Formula  Method  Remark  Young modulus [GPa]
a-MgO-La2O3 (molar ratio 82.4:17.6)  ML-r2SCAN+rVV10  a learned potential made the glass  101
a-Ge46Se31In23  ML-r2SCAN+rVV10  a learned potential made the glass  49.1
a-SrO-Al2O3-TiO2 (molar ratio 54.4:18.3:27.2)  ML-r2SCAN+rVV10  a learned potential made the glass  73
a-S36Ge32Se32  ML-r2SCAN+rVV10  a learned potential made the glass  15.0
a-AlO1.19N0.21  ML-r2SCAN+rVV10  a learned potential made the glass  175
a-SiO2-In2O3 (molar ratio 68.4:31.6)  ML-r2SCAN+rVV10  a learned potential made the glass  82
a-TiO2-CaO-SiO2-TeO2 (molar ratio 75:11:9:5)  ML-r2SCAN+rVV10  a learned potential made the glass  103
amorphous Ni69B19Si12  ML-r²SCAN  a learned potential made the glass; the modulus is about 15% above a fully relaxed glass's  140